Surrogate-model predictions for possibly hypothetical materials (not simulated directly).

We ran ML-r²SCAN on a-HfO2 with a Ru3Ta overlayer, interfacial oxygen 4.5 nm⁻² (remark: a learned potential made the glass) and found that its unrelaxed work of separation is 2.9 J/m².
When a-HfO2 with an AlZn overlayer is calculated with ML-r²SCAN (remark: a learned potential made the glass), the unrelaxed work of separation is 1.9 J/m².
When a-ZrO2 with a HfAu overlayer is calculated with ML-r²SCAN (remark: a learned potential made the glass), the unrelaxed work of separation is 3.5 J/m².
When a-HfO2 with a PtY overlayer is calculated with ML-r²SCAN (remark: a learned potential made the glass), the unrelaxed work of separation is 2.8 J/m².
We ran ML-r²SCAN on a-HfO2 with a crystalline Cr3Ca overlayer (remark: a learned potential made the glass) and found that its unrelaxed work of separation is 3.6 J/m².
When a-Al2O3 with a Ta3La overlayer is calculated with ML-r²SCAN (remark: a learned potential made the glass), the unrelaxed work of separation is 2.3 J/m².
We ran ML-r²SCAN on a-HfSiO4 with a Ni3Ag overlayer (remark: a learned potential made the glass) and found that its unrelaxed work of separation is 0.6 J/m².
We ran ML-r²SCAN on a-SiO2 with a PbTa overlayer (remark: a learned potential made the glass) and found that its unrelaxed work of separation is 0.1 J/m².
When crystalline PtRu on amorphous HfO2 with 4.5 O/nm² between them is calculated with ML-r²SCAN (remark: a learned potential made the glass), the unrelaxed work of separation is 1.9 J/m².
When a-SiO2 with an Au3Co overlayer is calculated with ML-r²SCAN (remark: a learned potential made the glass), the unrelaxed work of separation is 0.1 J/m².
When a-SiO2 with a Pb3Ba overlayer is calculated with ML-r²SCAN (remark: a learned potential made the glass), the unrelaxed work of separation is 1.0 J/m².
We ran ML-r²SCAN on a-HfO2 with a crystalline Ni3Sc overlayer (remark: a learned potential made the glass) and found that its unrelaxed work of separation is 3.5 J/m².
We ran ML-r²SCAN on a-HfO2 with a crystalline TiWC2 overlayer (remark: a learned potential made the glass) and found that its unrelaxed work of separation is 1.5 J/m².
When Au3Tc on amorphous ZrO2 is calculated with ML-r²SCAN (remark: a learned potential made the glass), the unrelaxed work of separation is 0.8 J/m².
We ran ML-r²SCAN on a-HfSiO4 with a Si3Sr overlayer (remark: a learned potential made the glass) and found that its unrelaxed work of separation is 1.5 J/m².
When a-HfSiO4 with a crystalline V3ZnCr4 overlayer, interfacial oxygen 2 nm⁻² is calculated with ML-r²SCAN (remark: a learned potential made the glass), the unrelaxed work of separation is 1.8 J/m².